Ga₂Sr₃P₄ in C2/c, interstitial P (Pᵢ) by ML-r2SCAN with HSE06 band edges (remark: further charges may be stable) -> (−/0) thermodynamic transition level above the valence band edge 0.68 eV